an ML model of a dielectric-dependent hybrid + spin-orbit coupling predicts that the junction between Sr0.5Pb0.5Hf0.25Ge0.75O3 and YIn0.25Al0.75O3 grown on Sr0.5Pb0.5Hf0.25Ge0.75O3(001) (remark: this method failed a lab check) has a valence-band offset (first layer minus the second layer) of 0.91 eV.
ML-r²SCAN gives amorphous SiO2/HfO2 with an oxide layer of 50% W and 50% Zr (remark: a learned potential made the glass; this method failed a lab check; the HfO2 is largely crystalline) a threshold voltage shift ΔV_th of -0.150 V.
ML-r²SCAN gives amorphous Ta77Ti19Si4 oxide (remark: a learned potential made the glass) a DC dielectric constant of 19.5.
ML-r2SCAN with hybrid band edges gives the InAlAs2/a-AlGaO3 interface (remark: a learned potential made the glass; this method failed a lab check) a conduction band offset (CBO, the insulator relative to the semiconductor) of 0.54 eV.
ML-HSE06 + spin-orbit coupling gives the junction between In0.75Al0.25As0.625P0.375 and GaSb grown on InP(110) (remark: this method failed a lab check) a conduction-band offset (second layer minus the first layer) of 0.36 eV.
ML-r2SCAN+rVV10 gives Ag (001)/W-terminated CuAl2-structured W2B (001) (remark: this method failed a lab check) a separation work of 3.13 J/m2.
ML-r²SCAN gives amorphous 54.1Sc2O3–36.1SiO2–9.8Al2O3 (mol%) (remark: a learned potential made the glass) a formation energy of -3.41 eV atom⁻¹.
ML-r2SCAN+rVV10 gives a-Ge33Si16Te51 (remark: a learned potential made the glass) a formation energy of 0.07 eV atom⁻¹.